A fitted model's guesses for known or invented materials

With ML-r2SCAN meta-GGA, we obtain for Mn2PdF8 [Pban] a predicted gap slope with log volume of 1.2 eV. Calculations on MgCu4Ga2 [I4/mmm] with ML-r2SCAN meta-GGA yield an absorption of a small sphere in water (400 to 700 nm) of 15 μm²/μm³. Calculations on Ag2YLuTe4 [P2/m] with ML-r²SCAN shifted to the HSE06 gap+SOC yield a predicted onset above band gap of 0.85 eV. Calculations on Gd2HgO4 [C2/m] with ML-r²SCAN shifted to the HSE06 gap yield an onset of direct absorption at 1 per μm of 4.1 eV. Calculations on TiVMoAl [P4mm] with ML-r2SCAN meta-GGA yield an elastic constant (C11) of 263 GPa. With ML-r2SCAN meta-GGA, we obtain for MgHf2Ti [P4/mmm] an interband ε2 (1 eV) of 39. With ML-r2SCAN meta-GGA, we obtain for CsAg3S2 [C2/m] an electronic polarisability of 23 Å³ per formula unit. Calculations on Nd2TiO5 [Pnma] with ML-r²SCAN shifted to the HSE06 gap yield a birefringence at long wavelengths of 0.018. Calculations on SrPd2As [Pnma] with ML-r2SCAN meta-GGA yield a mean interband ε2 from 800 to 2500 nm of 17. Calculations on NiMo3O8 [C2] with ML-r²SCAN+U yield a largest spin moment within a sphere of 1.7 μB. Calculations on the HfPd3/InGaAs2 (110) interface with ML-r²SCAN with HSE06 band edges (remark: this method failed a lab check) yield a hole barrier of 0.6 eV. With ML-r2SCAN meta-GGA, we obtain for La3Cu4Sn4 [Immm] a states at Fermi level with spin-orbit coupling of 0.25 per eV per atom. Calculations on Ca9Ta3Ti2Cu16 [P-3m1] with ML-r2SCAN meta-GGA yield a unscreened plasma energy of free electrons of 2.5 eV. With ML-r2SCAN meta-GGA, we obtain for Cs3Bi3H2ClF9 [P1] a predicted least direct gap of 4.3 eV. With ML-r²SCAN+rVV10 with HSE06 band edges, we obtain for a cubic BaZrO3 (110)/tetragonal Ga2AsP (100) [zincblende (110)] heterostructure, fit 4 a conduction offset (film less substrate) of -0.6 eV. With ML-r²SCAN+SOC, we obtain for scandium oxide chloride [Pnma] a valence spin splitting of 0.0 meV. With ML-HSE06 hybrid DFT, we obtain for Rb2V4Cd7O18 [P21] a reflectance below the gap of 0.09. Calculations on LaIrVO [P4/nmm] with ML-r2SCAN meta-GGA yield a transverse sound speed of 2.3 km/s. Calculations on DyAlS3 [P3112] (at 300 K) with ML-r2SCAN meta-GGA yield a lattice thermal diffusivity of 1.0 mm²/s. Calculations on Co2TaTe6 [C2/m] with ML-r²SCAN+rVV10 yield a predicted band gap with spin-orbit coupling of 0.0 eV. Calculations on RbGaH2NO4F3 [C2/c] with ML-r2SCAN meta-GGA yield a Debye temperature of the mean phonon frequency of 1203 K. Calculations on Cs9PTe3 [Pm-3m] with ML-r²SCAN+rVV10 yield a volume of 49 Å³/atom. Calculations on C12H14N2O6P2Zn [P-1] with ML-r2SCAN meta-GGA yield a hole polaron mass of 9 m_e. Calculations on Ca4WAl3 [I4/mcm] with ML-r2SCAN meta-GGA yield a states at the Fermi level of 0.65 per eV per atom.